Machine-learning estimates, not calculations

ML-estimated r2SCAN+rVV10 predicts that the cubic RhSi(100)/tetragonal BaNb<sub>4</sub>O<sub>6</sub>(001) interface has an ideal work of separation of 1.37 J/m2.
ML-estimated r2SCAN+rVV10 predicts that Pm-3m TiRe(110) on P21/m MoTe2(001) has an ideal work of separation of 2.18 J/m2.
ML-estimated r2SCAN+rVV10 predicts that the tetragonal Zr<sub>2</sub>Si(211)/trigonal Ag<sub>2</sub>F(10-10) interface has an ideal work of separation of 3.21 J/m2.
ML-estimated r2SCAN+rVV10 predicts that the hexagonal Ti<sub>2</sub>GaC(0001)/tetragonal InGaP<sub>2</sub>(112) [zincblende (110)] interface (remark: this method failed a lab check: work of separation) has an ideal work of separation of 3.25 J/m2.
ML-estimated r2SCAN+rVV10 gives the orthorhombic YSi(001)/cubic YPt<sub>3</sub>(111) interface an ideal work of separation of 2.94 J/m2.
ML-estimated r2SCAN+rVV10 predicts that the tetragonal WSi<sub>2</sub>(001)/rhombohedral Bi(0001) interface has an ideal work of separation of 0.9 J/m2.
ML-estimated r2SCAN+rVV10 predicts that the orthorhombic AuSn<sub>4</sub>(010)/orthorhombic CrB(010) interface has an ideal work of separation of 3.1 J/m2.
ML-estimated r2SCAN+rVV10 gives the cubic LaRu<sub>2</sub>(110)/rhombohedral B<sub>6</sub>As(10-11) interface (remark: this method failed a lab check: work of separation) an ideal work of separation of 3.87 J/m2.